Within ML-r2SCAN+rVV10, CaSr2Al2Sb4 (space group C2/m) is found to have an interband ε2 at 1.25 eV of 2.99.
Bi2Pt2Ca (space group P2_1/m, #11) was studied in ML-r2SCAN+rVV10, where its interband ε2 at 1.25 eV equals 24.5.
Within ML-r2SCAN, Ca3VSn12 (space group P4/mmm) is found to have an interband ε2 at 1.25 eV of 64.
Within ML-r2SCAN, IrZn2PdMo (space group Cmcm, #63) is found to have an interband ε2 at 1.25 eV of 36.3.
Y2Cu2Al (space group P4/mbm) was studied in ML-r2SCAN, where its interband ε2 at 1.25 eV equals 25.2.
Sr2Sc8GeAs4Pd5Pt4 (space group P4/nmm, #129) was studied in ML-r2SCAN, where its interband ε2 at 1.25 eV equals 16.2.
PdRh2ScB (space group P4/mmm, #123) was studied in ML-r2SCAN, where its interband ε2 at 1.25 eV equals 28.4.
PtNi6As2Se3 (space group C2/m, #12) was studied in ML-r2SCAN, where its interband ε2 at 1.25 eV equals 28.6.
Within ML-r2SCAN, Ir2ZrMg3 (space group Pmc2_1, #26) is found to have an interband ε2 at 1.25 eV of 30.6.
RuCuY4 (space group F-43m, #216) was studied in ML-r2SCAN, where its interband ε2 at 1.25 eV equals 28.6.
Ni4SrAs2 (space group R-3m, #166) was studied in ML-r2SCAN, where its interband ε2 at 1.25 eV equals 21.4.
LaScMgGa (space group F-43m) was studied in ML-r2SCAN, where its interband ε2 at 1.25 eV equals 35.0.
WRu3P2 (space group P4/mmm) was studied in ML-r2SCAN, where its interband ε2 at 1.25 eV equals 24.1.
Within ML-r2SCAN+rVV10, BaLaPdMg (space group R3m) is found to have an interband ε2 at 1.25 eV of 24.3.
Within ML-r2SCAN, Mg8In2Pt (space group Imm2, #44) is found to have an interband ε2 at 1.25 eV of 35.2.
Within ML-r2SCAN, InNi6As (space group P4/mmm, #123) is found to have an interband ε2 at 1.25 eV of 63.
GaAuPd4 (space group Cmmm, #65) was studied in ML-r2SCAN, where its interband ε2 at 1.25 eV equals 30.8.
Within ML-r2SCAN, SnPtBaSi2 (space group I4mm, #107) is found to have an interband ε2 at 1.25 eV of 21.3.
Within ML-r2SCAN, RuMo3Zr2 (space group P6_3/mmc, #194) is found to have an interband ε2 at 1.25 eV of 46.4.
Within ML-r2SCAN, Ga6ScLa6Ca3Te (space group R-3m, #166) is found to have an interband ε2 at 1.25 eV of 27.4.
Bi5SnNdLi4 (space group P-3m1, #164) was studied in ML-r2SCAN, where its interband ε2 at 1.25 eV equals 17.9.
Ni6Pd5Sc (space group Cmmm, #65) was studied in ML-r2SCAN, where its interband ε2 at 1.25 eV equals 35.1.
Within ML-r2SCAN, GaRu2Sc2 (space group P-62m, #189) is found to have an interband ε2 at 1.25 eV of 35.7.
Au2Sn (space group Pnma) was studied in ML-r2SCAN, where its interband ε2 at 1.25 eV equals 45.8.
Within ML-r2SCAN, Ti2RhCa (space group Pnma, #62) is found to have an interband ε2 at 1.25 eV of 28.5.
Within ML-r2SCAN, BaCuAl2 (space group R3m) is found to have an interband ε2 at 1.25 eV of 15.9.
Within ML-r2SCAN, Pd3Te2 (space group Pnn2) is found to have an interband ε2 at 1.25 eV of 32.2.
Within ML-r2SCAN, CoCaSi3 (space group I4mm, #107) is found to have an interband ε2 at 1.25 eV of 33.8.
Within ML-r2SCAN, Hf3AuTa (space group P-3) is found to have an interband ε2 at 1.25 eV of 36.3.
Within ML-r2SCAN, AlAuCu2 (space group Pmmn, #59) is found to have an interband ε2 at 1.25 eV of 21.3.
Within ML-r2SCAN, RhV7 (space group I4/mmm, #139) is found to have an interband ε2 at 1.25 eV of 43.8.
Au3YCa (space group Cmcm, #63) was studied in ML-r2SCAN, where its interband ε2 at 1.25 eV equals 22.2.